Estimates from a network trained on simulations for known or invented materials

Q: What does ML-r2SCAN+rVV10 give for the Ni (111) (Fm-3m)/Ba<sub>2</sub>ZnO<sub>3</sub> (010) (C2/c) interface (remark: this method failed a lab check)?
A: The work of separation is 0.66 J/m².

Task: estimate the ML-PBEsol result for the (111) surface of Hf6NP2 [P21/c].
Answer: surface formation energy 2.12 J/m²

Q: What does ML-r²SCAN give for GaSnO3 [P-31m]?
A: The compression modulus is 108 GPa.

Q: What does ML-RPBE give for the (112) surface of ZrGa2 [I41/amd]?
A: The ΔE<sub>ads</sub>(CO) at the RPBE level is -1.25 eV.

Task: estimate the ML-r2SCAN+rVV10 result for PbWO<sub>4</sub> (001) with a Rh (111) overlayer (remark: this method failed a lab check).
Answer: work of separation 0.98 J/m²

Q: What does ML-r2SCAN+rVV10 give for Zn<sub>7</sub>Mg<sub>2</sub>Te<sub>3</sub>Se<sub>2</sub>O<sub>4</sub> [Pna2<sub>1</sub>, orthorhombic] (temperature: 300)?
A: The Tr(κ<sub>L</sub>)/3 of the isotopically pure material at 300 K (BTE, r2SCAN functional) is 6.3 W/(m·K).

Task: estimate the ML-r2SCAN+rVV10 result for Cd<sub>3</sub>Sb<sub>6</sub>As<sub>4</sub>Se<sub>12</sub>S<sub>4</sub> [P1, triclinic].
Answer: electron band mass 0.58 m_e

Task: estimate the ML-r²SCAN result for TiNiSi-type AlPdDy.
Answer: E<sub>f</sub> -0.94 eV atom⁻¹

Task: estimate the ML-r²SCAN result for PbY on amorphous SiO2 (remark: a learned potential made the glass).
Answer: unrelaxed W<sub>sep</sub> 1.13 J/m²

Task: estimate the ML-r²SCAN result for Y<sub>3</sub>Cs<sub>2</sub>BO<sub>4</sub>N<sub>2</sub> [R-3m, rhombohedral] (at 300 K).
Answer: isotopically pure κ<sub>ph</sub> 4.1 W/(m·K)

Q: What does ML-HSE06 give for a N-on-O substitution in HfO<sub>2</sub> [P2<sub>1</sub>/c, monoclinic] (remark: further charges may be stable)?
A: The E(0/+) - E<sub>VBM</sub> is 1.69 eV.

Task: estimate the ML model of the study of a defect (r2SCAN, against HSE06's band edges) result for In on Al's site in AlAs [P63mc] (remark: further charges may be stable).
Answer: defect formation energy (DFE) with E<sub>F</sub> at the center of the band gap, under defect-favoring growth conditions 0.11 eV